ML estimates for possibly hypothetical materials:

La3SbO7 [P2/c, monoclinic] by ML-r²SCAN → static dielectric constant 21.7
AgIn3P2Se2 [P-4m2, tetragonal] by ML-r²SCAN and r²SCAN+rVV10 → static dielectric constant 12.0
Ca2OS [P4/nmm, tetragonal] by ML-r²SCAN → static dielectric constant 13.3
K2GaAlS4 [I-4, tetragonal] by ML-r²SCANh → static dielectric constant 8.3
Ba3Lu2Ga12O25 [C2/c] by ML-r²SCAN → static dielectric constant 12.5
CaFeSbO5 [C2/c] by ML-r²SCAN+U and HSE06 → static dielectric constant 13.9
TmScS3 [R-3c] by ML-HSE06 → static dielectric constant 19.8
Mn2Sb3O5I3 [P-1, triclinic] by ML-PBEsol+U → static dielectric constant 14.8